Rough figures, taken from calculations and perturbed at random

{"compound": "wurtzite BeO", "system": "Ti_Be–V_Be pair in charge state 0", "method": "approximate HSE06", "diffusion barrier (within the (0 0 1) plane) [eV]": 2.11}
{"compound": "TaN", "space_group": "P-6m2", "system": "Co substituting Ta and migrating via a Ta vacancy, WC-type", "method": "approximate r2SCAN", "hopping barrier for long-range diffusion (within the (0 0 1) plane) [eV]": 2.84}